film of MoNi$_3$ on Ga$_2$AsSb(001) by ML-DFT-r2SCAN -> interface energy 0.68 J/m²
tetragonal Sr$_{12}$TaNiGe$_2$B$_2$ in P$\bar{4}$2$_1$m by ML-DFT-r2SCAN -> bulk modulus 22.8 GPa
amorphous SiO$_2$/HfO$_2$ stack with an oxide layer whose cations are 75% barium and 25% polonium by ML-DFT-r2SCAN (remark: a learned potential made the glass; this method failed a lab check; the HfO2 is largely crystalline) -> threshold shift -1.342 V
Pd2SnSe2 in I4/mmm by ML-r²SCAN+rVV10 -> shear modulus 19.4 GPa
Ti3Zr10C13 in P-6, (12-30) surface by ML-DFT-r2SCAN -> surface energy 1.91 J/m2
InGaAs (12.5% In)–AlGaP (31.25% Al) heterointerface, strained to AlAs$_{0.125}$P$_{0.875}$ (001) by ML-HSE06 + spin-orbit coupling (remark: this method failed a lab check) -> electron barrier from the first layer into the second 0.04 eV
cubic Mn-Cu-Be compound MnCuBe$_2$(331) surface in Fm$\bar{3}$m by ML-DFT-r2SCAN -> surface energy 2.23 J/m2
trigonal NbCd$_3$IrPd$_4$W$_8$ in P$\bar{3}$m1 by ML-DFT-r2SCAN -> shear modulus 77 GPa
triclinic Au$_3$ScO$_6$ (gold scandium oxide) in P$\bar{1}$, substitutional N on the O site by ML-DD-RSH-CAM (remark: further charges may be stable) -> transition level above valence band (0/-1) 2.75 eV
glassy Zr–Y–Mg–Sc–O (26.1 at.% Zr, 4.6 at.% Y, 2.5 at.% Mg, 2.1 at.% Sc and 64.7 at.% O) by ML-r²SCAN+rVV10 (remark: a learned potential made the glass) -> density 5.28 g/cm³
a-Ta$_{0.8}$Y$_{0.2}$O$_{2.3}$ in contact with 3C-SiC by ML-r²SCAN with hybrid band edges (remark: a learned potential made the glass; this method failed a lab check) -> electron barrier 1.56 eV
Pd2RuAl3 in P63/mmc by ML-DFT-r2SCAN -> plasma energy in r2SCAN 4.95 eV